Machine-learning estimates, not calculations

Calculations on a Ti(Be)-P(O) pair in bromellite (beryllium oxide) with ML-HSE06 hybrid DFT (remark: shallow levels aren't counted) yield a (4+/3+) defect level below the bottom of the conduction band of 9.07 eV.
With ML-estimated HSE06 hybrid DFT, we obtain for a La(Ca)-As(F) pair in fluorite calcium fluoride (remark: shallow levels aren't counted) a (2+/+) defect level below the bottom of the conduction band of 6.29 eV.
With ML-HSE06 hybrid DFT, we obtain for a Na(Si)-Cu(Si) pair in alpha-quartz silica (remark: shallow levels aren't counted) a (2-/4-) defect level below the bottom of the conduction band of 3.15 eV.
Calculations on a Mn(i)-Si(Hf) pair in hafnium oxide (HfO2) (Pca2_1) with ML-estimated HSE06 hybrid DFT (remark: shallow levels aren't counted) yield a (0/-) defect level below the bottom of the conduction band of 1.58 eV.
With ML-HSE06 hybrid DFT, we obtain for a Li(i)-Li(Al) pair in aluminum nitride (AlN) (remark: shallow levels aren't counted) a (+/0) defect level below the bottom of the conduction band of 5.02 eV.
With ML-HSE06 hybrid DFT, we obtain for an O(i)-Va(Al) pair in alpha-alumina (remark: shallow levels aren't counted) a (0/-) defect level below the bottom of the conduction band of 6.66 eV.
With surrogate HSE06 hybrid DFT, we obtain for interstitial C next to interstitial Co in BN (F-43m) (remark: shallow levels aren't counted) a (+/0) defect level below the bottom of the conduction band of 2.57 eV.
With ML-HSE06 hybrid DFT, we obtain for Ca on W's site next to Ga on W's site in 2H-WSe2 (P63/mmc) (remark: shallow levels aren't counted) a (-/2-) defect level below the bottom of the conduction band of 0.74 eV.
Calculations on a Ba(Mg)-B(Mg) pair in magnesium oxide (MgO) with ML-estimated HSE06 hybrid DFT (remark: shallow levels aren't counted) yield a (-/2-) defect level below the bottom of the conduction band of 0.02 eV.
With ML-predicted HSE06 hybrid DFT, we obtain for a Ni(i)-Ta(Zr) pair in monoclinic zirconia (remark: shallow levels aren't counted) a (2+/+) defect level below the bottom of the conduction band of 2.3 eV.
Calculations on B on Hf's site next to a vacancy of Hf in HfZrO4 (Pc) (an ordered alloy) with ML-estimated HSE06 hybrid DFT (remark: shallow levels aren't counted) yield a (3-/5-) defect level below the bottom of the conduction band of 3.44 eV.
With ML-HSE06 hybrid DFT, we obtain for a W(C)-S(C) pair in cubic diamond (carbon) (remark: shallow levels aren't counted) a (0/-) defect level below the bottom of the conduction band of 0.85 eV.
With ML-predicted HSE06 hybrid DFT, we obtain for a Li(i)-Mg(Si) pair in silicon (Si) (remark: shallow levels aren't counted) a (+/0) defect level below the bottom of the conduction band of 1.02 eV.
Calculations on a Hf(Ga)-Ca(Ga) pair in gallium nitride (GaN) with ML-estimated HSE06 hybrid DFT (remark: shallow levels aren't counted) yield a (+/0) defect level below the bottom of the conduction band of 3.05 eV.
Calculations on a Va(Ga)-W(Ga) pair in gallium arsenide (GaAs) with ML-predicted HSE06 hybrid DFT (remark: shallow levels aren't counted) yield a (-/2-) defect level below the bottom of the conduction band of 0.31 eV.
With ML-HSE06 hybrid DFT, we obtain for a Ni(Y)-N(O) pair in cubic yttrium oxide (Ia-3) (remark: shallow levels aren't counted) a (3+/2+) defect level below the bottom of the conduction band of 4.35 eV.